## Ni9Ge4B2 in I-42m, #121
ML-DFT (r2SCAN) results
cohesive energy: 4.89 eV/atom

## HfZrTiRh in Imm2
ML-DFT (r2SCAN) results
colour CIELAB (L*): 81.3

## strontium nickel germanide (SrNiGe) in P1, #1, neutral Va_Ni defect, Ni-rich
ML-DFT (r2SCAN) results
change of net moment: 0.00 μB

## N15H11ClTe in P-1, #2
ML-r2SCAN+rVV10 shifted to the HSE06 gap results
Abbe number: 18.6